Values estimated by a neural network for possibly hypothetical materials (not calculations).

At the ML-r²SCAN and r²SCAN+rVV10 level, SrCa8P6 (R-3, #148) shows an εs of 13.4.